Estimated by a model fitted to DFT

## low quartz (SiO2), one N atom in an interstitial position directly beside an interstitial F atom
estimated HSE06 results
energy gain upon F_i(-1) + N_i(0) → F_i–N_i(-1): 0.54 eV

## rutile GeO2 in P42/mnm, B on Ge's site next to Ga on O's site
ML-estimated HSE06 results
energy lowering upon pairing, B_Ge(-1) + Ga_O(+1) → B_Ge–Ga_O(0): 1.98 eV